Machine-learning estimates, not calculations

surrogate r2SCAN+rVV10 run on orthorhombic ZrGe2(010) on a Pu2C3-type Y2C3(100) substrate finished: work of separation = 2.4 J/m²
surrogate r2SCAN+rVV10 run on hexagonal SrPd5(10-10) on a tetragonal Nb3B2(100) substrate finished: work of separation = 4.7 J/m²
surrogate r2SCAN+rVV10 run on cubic pyrochlore Ca2Ta2O7(110) on an orthorhombic GdAlO3(001) substrate finished: work of separation = 1.3 J/m²
surrogate r2SCAN+rVV10 run on trigonal ZrTe2(0001) on a hexagonal ScB2(11-20) substrate finished: work of separation = 1.1 J/m²
surrogate r2SCAN+rVV10 run on tetragonal Sn(100) on a rhombohedral InF3(01-12) substrate (remark: this method failed a lab check: work of separation) finished: work of separation = 0.7 J/m²
surrogate r2SCAN+rVV10 run on 3C-Ag(100) on an orthorhombic Ag3AsS4(010) substrate (remark: this method failed a lab check: work of separation) finished: work of separation = 1.1 J/m²
surrogate r2SCAN+rVV10 run on orthorhombic IrSi(010) on an orthorhombic YGe(001) substrate finished: work of separation = 2.6 J/m²
surrogate r2SCAN+rVV10 run on monoclinic ZrTe3(001) on a cubic PbS(100) substrate (remark: this method failed a lab check: work of separation) finished: work of separation = 0.3 J/m²